Values estimated by a neural network for possibly hypothetical materials (not simulated directly):

formula	symmetry	case	method	remark	result
ZrPdCuIn	F-43m, cubic	(100) face	ML-DFT-r2SCAN	-	surface energy 1.8 J/m2
Hf<sub>6</sub>In<sub>2</sub>N	P-3m1, trigonal	-	ML-DFT-r2SCAN	-	bulk modulus B<sub>0</sub> 128 GPa
Ge<sub>2</sub>Sb<sub>2</sub>S<sub>7</sub>	P-1, triclinic	-	ML-DFT-HSE06	-	predicted band gap 2.7 eV
La<sub>3</sub>Mn<sub>4</sub>Ge<sub>4</sub>	Immm, orthorhombic	(010) face	ML-DFT-r2SCAN	-	surface energy 1.2 J/m2
CsIO<sub>4</sub>	I4<sub>1</sub>/a, tetragonal	-	ML-DFT-r2SCAN	-	ε(0) 5.6
Sb–Te–Se–S glass (18 at.% Sb, 10 at.% Te, 61 at.% Se and 11 at.% S)	-	-	ML-DFT-r2SCAN	a learned potential made the glass	static dielectric constant 19
zirconium titanium lanthanum oxide glass (Ti/(Zr+Ti+La) = 0.25, La/(Zr+Ti+La) = 0.23)	-	-	ML-r2SCAN with HSE06's shift	a learned potential made the glass; this method failed a lab check	predicted Tauc gap energy E<sub>T</sub> 4.5 eV
aluminum hafnium tantalum oxide glass (Hf/(Al+Hf+Ta) = 0.36, Ta/(Al+Hf+Ta) = 0.14)	-	-	ML-r2SCAN+rVV10	a learned potential made the glass	density 6.7 g/cm³